Rough figures, taken from calculations and perturbed at random

At the approximate DFT-HSE06 level, Ge on Si's site next to S on O's site in alpha-quartz SiO2 (P3221) (remark: Ge_Si–S_O(+3) may not be converged; the host may rearrange around Ge_Si–S_O(+3)) shows a (3+/+) thermodynamic transition level above the valence band edge of -0.19 eV.

According to approximate DFT-HSE06, the Hf-Mo pair (Hf_In–Mo_In) in cubic In₂O₃ (remark: Hf_In–Mo_In(+4) may not be converged) has a (4+/3+) thermodynamic transition level above the valence band edge of 1.38 eV.

According to approximate DFT-HSE06, the P-vacancy pair (P_Si–V_Si) in 4H-SiC (P6₃mc) (remark: P_Si–v_Si can rearrange into a lower defect) has a (2-/3-) thermodynamic transition level above the valence band edge of 2.88 eV.

According to approximate DFT-HSE06, the Li-Sc pair (Li_Al–Sc_Al) in wurtzite AlN has a (0/-) thermodynamic transition level above the valence band edge of 1.21 eV.

According to approximate DFT-HSE06, a hafnium–oxygen divacancy (V_Hf–V_O) in ferroelectric orthorhombic HfO₂ (remark: v_Hf–v_O(-4) may not be converged) has a (3-/4-) thermodynamic transition level above the valence band edge of 5.6 eV.

According to approximate DFT-HSE06, the Sn-vacancy pair (Sn_Ga–V_Ga) in β-Ga₂O₃ (C2/m) (remark: Sn_Ga–v_Ga(+2) can rearrange into a lower defect; the host may rearrange around Sn_Ga–v_Ga(+2); Sn_Ga–v_Ga can rearrange into a lower defect) has a (2+/0) thermodynamic transition level above the valence band edge of 1.75 eV.

At the approximate DFT-HSE06 level, As on Si's site next to C on Si's site in diamond cubic Si (Fd-3m) shows a (0/-) thermodynamic transition level above the valence band edge of 0.71 eV.

According to approximate DFT-HSE06, the Bi-P pair (Bi_Ge–P_Ge) in diamond-cubic Ge (Fd-3m) has a (2+/0) thermodynamic transition level above the valence band edge of 0.6 eV.